Surrogate-model predictions for materials that may not exist (not first-principles results)

crystal & symmetry & system & functional & remark & transition level above valence band (0/-1) [eV] \\
\hline
O₁₄Ru₃Zr₃ & P2 & In_Zr defect & ML-r²SCAN with HSE06 band edges & further charges may be stable & 0.4 \\
Li₂MnO₄ & I4₁/a & v_O defect & ML-hybrid DFT (HSE06) & further charges may be stable & 1.8 \\
Al₃NO₃ & R3̄m & Ge_Al defect & ML-DD-RSH-CAM & further charges may be stable & 5.8 \\
In₂Se₃TeZn & P1 & N_Se defect & ML-DD-RSH-CAM & further charges may be stable & 0.9 \\
Pt₃S₂Se & P4₂/mmc & v_S defect & ML-r²SCAN+rVV10 with HSE06 band edges & further charges may be stable & 1.2 \\
AsGa & P6₃mc & Mg_Ga defect & ML-r²SCAN with HSE06 band edges & further charges may be stable & 0.0 \\
AcO₆Ra₂Sb & R3̄ & v_Sb defect & ML-hybrid DFT (HSE06) & further charges may be stable & 1.8 \\
Al₂As₆Cd₂S₁₁Te₃ & C2 & Br_S defect & ML-DD-RSH-CAM & further charges may be stable & 1.6 \\
Cs3AcTa2O8 & P-3m1 & K on Cs's site & ML-r²SCAN with HSE06 band edges & further charges may be stable & 5.7 \\
lithium niobite (LiNbO₂) & - & Hᵢ defect & ML-DD-RSH-CAM & further charges may be stable & 2.1 \\
Ba₄Na₂O₅ & P3̄m1 & v_O defect & ML-r²SCAN with HSE06 band edges & further charges may be stable & 4.0 \\
AlCoRuTi & F4̄3m & v_Co defect & ML-r²SCAN+rVV10 with HSE06 band edges & further charges may be stable & 0.1 \\
Ca₂O₆PtSn & P2₁/c & N_O defect & ML-r²SCAN with HSE06 band edges & further charges may be stable & 1.9 \\
Y3AlN4 & P-43m & interstitial N & ML-hybrid DFT (HSE06) & further charges may be stable & 1.6 \\
Ge₃N₄ & Fd3̄m & B_Ge defect & ML-r²SCAN with HSE06 band edges & further charges may be stable & 0.5 \\
AsP₃Si₂Zn₂ & C2 & Li_Zn defect & ML-hybrid DFT (HSE06) & further charges may be stable & 0.0 \\